Estimates, from a fitted model

compound | ML-estimated average volume per atom [Å³]
Co4Mn2O5 (Fddd), 10.5
TeP₂H₂CO₉, 12.1
Mg₃Ga₂Sb₄ (magnesium gallium antimonide), 28
AgCd₂RhSe₄ (silver cadmium rhodium selenide), 24
NbMnSi₂ClO₁₃, 15.9
RbAl₂Au₃ intermetallic, 21
KGeFeS₄, 25
PrHf₃F₁₅ (praseodymium hafnium fluoride), 14.2